Compound	Theory	Interfacial energy σ [J m⁻²]
RhSn2 deposited on zinc selenide (110)	ML-r²SCAN	0.95
VP4 on GaSb(001)	ML-r²SCAN	0.96
TiAl2 deposited on N-terminated diamond(100)	ML-r²SCAN	1.78
Ta5Sb4 deposited on gallium arsenide (110)	ML-r²SCAN	1.00
tungsten digermanide deposited on zinc oxide (000-1)	ML-r²SCAN	1.35
Co on InAs(001)	ML-r²SCAN	1.71
Zr3In on Si(111), with segregated Sb	ML-r²SCAN	-0.19
zirconium deposited on SiGe(110)	ML-r²SCAN	-1.82
MgRh deposited on H-terminated diamond(111)	ML-r²SCAN	0.22
zirconium disilicide deposited on gallium nitride (10-10)	ML-r²SCAN	0.76
RuO2 on α-Ga2O3(0001)	ML-r²SCAN	1.21
Ni2In on BAs(110)	ML-r²SCAN	0.71
zinc deposited on aluminum arsenide (001)	ML-r²SCAN	0.67
Hf5Si3 on GaSb(001)	ML-r²SCAN	0.70
TaSn2 on O-terminated diamond(110)	ML-r²SCAN	-1.30
trimolybdenum silicide deposited on cadmium sulfide (000-1)	ML-r²SCAN	1.08
MgAu deposited on aluminum arsenide (110)	ML-r²SCAN	0.76
ScGa2 on CdTe(001)	ML-r²SCAN	0.26
Lu on In2AsP(110)	ML-r²SCAN	-3.52
Ca5Ge3 on Si(110), with segregated P	ML-r²SCAN	-0.03
iron deposited on gallium phosphide (110)	ML-r²SCAN	3.44
vanadium digermanide deposited on indium phosphide (100)	ML-r²SCAN	1.02
CrSi on Si(110)	ML-r²SCAN	1.58
dinickel phosphide deposited on silicon(110), with segregated Pt	ML-r²SCAN	0.08